A fitted model's guesses for real and hypothetical materials.

monoclinic P$_{2}$(SO$_{4}$)$_{3}$ (C2/c, monoclinic), T = 300 K by ML-r2SCAN+U -> upper cut-off frequency enclosing 90% of the integrated spectral thermal conductivity κ(ω) 351 1/cm
triclinic Sr$_{9}$Co$_{7}$O$_{21}$ (P1, triclinic) by ML-r2SCAN+U -> energy offset of the next same-spin conduction band 0.0 eV
monoclinic Cu$_{3}$Fe$_{2}$(SeO$_{3}$)$_{6}$ (P2$_{1}$/c, monoclinic) by ML-r2SCAN+U shifted to the HSE06 gap -> refractive index at a wavelength of 589 nm 2.0
monoclinic Na$_{2}$ReBr$_{2}$Cl$_{4}$ (P2$_{1}$/c, monoclinic) by ML-r2SCAN+rVV10 -> average phonon frequency 152 1/cm